Surrogate-model predictions

YPt2(111) (Fd-3m) on top of Li2O(111) (Fm-3m)
functional: ML-r2SCAN+rVV10
remark: this method failed a lab check: work of separation
work of separation: 1.75 J/m²

DyH2(111) (Fm-3m) on top of PtSe2(0001) (P-3m1)
functional: ML-r2SCAN+rVV10
work of separation: 1.65 J/m²

Ti2C(100) (Fd-3m) on top of Y2BiO2(001) (I4/mmm)
functional: ML-r2SCAN+rVV10
work of separation: 2.03 J/m²

Sn(100) (I4_1/amd) on top of YB6(110) (Pm-3m)
functional: ML-r2SCAN+rVV10
work of separation: 1.39 J/m²